CaTb2Ni2 [R-3]
functional: ML-DFT (r2SCAN)
formation energy: -0.20 eV/atom

Ir [Fm-3m], isolated In solute atom
functional: ML-DFT (r2SCAN)
heat of solution from its element: 0.51 eV

Rb3Au3Bi2 [R-3m]
functional: ML-r²SCAN+rVV10
hole mass: 0.54 m_e

Re (0001) coating on ScN (001)
functional: ML-r²SCAN+rVV10 with HSE06 band edges
electron barrier: -0.24 eV

Cu3 Hf1 Ti1 [P4/nmm]
functional: ML-DFT (r2SCAN)
estimated band gap: 0.00 eV

orthorhombic IrSi (010)/cubic SrZrO$_3$ (100) stack
functional: ML-r²SCAN+rVV10
remark: this method failed a lab check
work of separation: 1.80 J/m²

Ag3 Ca1 La2 [Cmmm]
functional: ML-DFT (r2SCAN)
plasma frequency: 3.97 eV

β-AlGaO$_3$/β-Al$_{0.75}$Ga$_{1.25}$O$_3$ (substrate: β-Al$_{0.75}$In$_{0.25}$GaO$_3$(001))
functional: an ML model of a dielectric-dependent hybrid with spin–orbit coupling
remark: this method failed a lab check
hole barrier from the first layer into the second: -0.05 eV

Ag1 In2 Mg3 [P4/mmm]
functional: ML-DFT (r2SCAN)
shear modulus: 16.2 GPa

Ge4 Ti5 [Pnma], germanium diffusion via vacancies, path: the easiest
functional: ML-r²SCAN on a learned potential's paths
migration barrier: 1.14 eV

Ti [P6$_3$/mmc], isolated W solute atom
functional: ML-DFT (r2SCAN)
heat of solution from its element: 0.75 eV

1L-Bi$_2$Te$_3$/Ta$_2$Se
functional: ML-r²SCAN+rVV10 with HSE06 band edges
remark: this method failed a lab check
electron barrier: -0.73 eV

Ga1 Ir1(110) [Pm-3m]
functional: ML-RPBE
adsorption energy of N by RPBE: 0.92 eV

Hf18O49 [P2/m]
functional: ML-hybrid DFT (HSE06)
estimated band gap: 4.19 eV

Ba1 Bi1 Rh2 S8 Sc1 Sr1 [R3m]
functional: ML-DFT (r2SCAN)
hole mass: 1.43 m_e

Gd3Sc3MnTe2O9 [I4/m]
functional: ML-r²SCAN+U and HSE06
electronic permittivity: 6.18

amorphous Pb60Zr24Ti16 oxide
functional: ML-r²SCAN+rVV10
remark: a learned potential made the glass
density: 7.03 g/cm³

Zr solute in Pt at 500 K
functional: ML-DFT (r2SCAN)
free energy of segregation to grain boundaries: -0.21 eV

CuPd (110) coating on SrMoO$_4$ (001)
functional: ML-r²SCAN+rVV10 with HSE06 band edges
electron barrier: 1.20 eV

In2 Mn1 Se6 Zr2 [C2/m], 300 K
functional: ML-r²SCAN+rVV10
isotopically pure lattice thermal conductivity: 0.80 W/(m K)

Au1 Np1 Se2 [R3m], Se$_\text{Au}$ center
functional: ML-hybrid DFT (HSE06)
remark: further charges may be stable
transition level above valence band (0/-1): 0.62 eV

Bi2 Mo1 O6 [I-42m]
functional: ML-hybrid DFT (HSE06)
electronic permittivity: 4.94

C2 La1 O6 Tl1 [C2/c]
functional: ML-hybrid DFT (HSE06)
electronic permittivity: 3.11

B8 Ir8 N4 Sr1 Y3(111) [C2/m]
functional: ML-DFT (r2SCAN)
adsorption energy of H2O by r2SCAN: -1.09 eV

Ca1 N6 Nb1 Zr4 [C2/m]
functional: ML-DFT-PBEsol
shear modulus: 161 GPa

Pt1 Rh1 Sr2 Zn1 [I4/mmm]
functional: ML-DFT (r2SCAN)
formation energy: -0.56 eV/atom

Nb1 S1 Se2 [P2$_1$/m]
functional: ML-r²SCAN+rVV10
formation energy: -0.86 eV/atom

amorphous Sc$_{0.42}$Zr$_{0.33}$Hf$_{0.15}$Ti$_{0.1}$O$_{1.79}$
functional: ML-r²SCAN+rVV10
remark: a learned potential made the glass
formation energy: -3.69 eV/atom

Ru(0001) on Ni2Si(210) (Co2Si structure)
functional: ML-r²SCAN+rVV10
remark: this method failed a lab check
work of separation: 4.59 J/m²

amorphous Nb51Ti39Pt10 oxide
functional: ML-r²SCAN+rVV10
remark: a learned potential made the glass
Young's modulus: 86 GPa

InP/In$_{0.4375}$Al$_{0.5625}$As$_{0.875}$P$_{0.125}$ (substrate: InP(110))
functional: ML-HSE06 with spin–orbit coupling
remark: this method failed a lab check
hole barrier from the first layer into the second: -0.15 eV

C4 Zr9(210) [I4/m]
functional: ML-DFT (r2SCAN)
surface energy: 1.99 J/m2